Estimates, from a fitted model

The ML-estimated thermal expansion coefficient of LiO4Tm2 takes the value 15.1 10⁻⁶/K.
The ML-estimated thermal expansion coefficient of Ca2PtHfO6 takes the value 9.9 10⁻⁶/K.
The ML-estimated thermal expansion coefficient of As3Cu2O20Y4Yb3 takes the value 6.6 10⁻⁶/K.